Approximate values from a learned model for known or invented materials (not simulated directly)

Cd2BeO3 (space group P63mc) | ML-r2SCAN meta-GGA | ΔHf: -1.67 eV/atom
amorphous SiO2/HfO2 with a mixed-oxide dipole layer (75% Ac, 25% Nb) | ML-r2SCAN meta-GGA (remark: a learned potential made the glass; this method failed a lab check; the HfO2 is largely crystalline) | threshold voltage shift: -0.502 V